Estimates for ideal, clean interfaces

- hafnium ditelluride (0001)/titanium disilicide (010) (Cmcm) stack: ML-estimated r2SCAN+rVV10 work of interfacial separation 1.19 J m-2
- barium trisulfide (001)/CaPtO3(001) stack: ML-estimated r2SCAN+rVV10 work of interfacial separation 0.75 J m-2
- rhenium(0001)/cubic hafnium oxide (111) stack: ML-estimated r2SCAN+rVV10 (remark: this method failed a lab check: work of separation) work of interfacial separation 1.35 J m-2
- Hf5Ge3(10-10)/Pd3B(001) stack: ML-estimated r2SCAN+rVV10 work of interfacial separation 4.33 J m-2